Learned estimates of DFT results for possibly hypothetical materials:

With ML-r2SCAN, we obtain for SmNb$_5$ [#191] an E$_f$ of 0.11 eV/atom.
Calculations on a hexagonal MgTe(10$\bar{1}$0)/cubic MgAu(100) stack, lattice match 3 with ML-r2SCAN+rVV10 (remark: this method failed a lab check) yield a separation work of 1.04 J/m2.
Calculations on the (0001) surface of Y$_4$Mg$_3$Bi [#166] with ML-r2SCAN+rVV10 yield an electron work function of 3.33 eV.
With ML-r2SCAN with HSE06 band edges, we obtain for Ti5Si3 on O-terminated diamond(110) (remark: this method failed a lab check) an electron injection barrier of 3.17 eV.
Calculations on the (112) surface of Ir4Sn5 [P-4c2] with ML-r2SCAN+rVV10 yield an electron work function of 4.63 eV.
Calculations on HoAu3 [Pm-3m] with ML-r2SCAN yield an E$_f$ of -0.73 eV/atom.
Calculations on a V/Ge(111) Schottky junction with ML-r2SCAN yield an energy per unit interface area of 0.20 J/m2.
Calculations on TmMnFe$_2$As$_4$O$_{15}$ [#186] with ML-HSE06 yield a high-frequency dielectric constant of 3.53.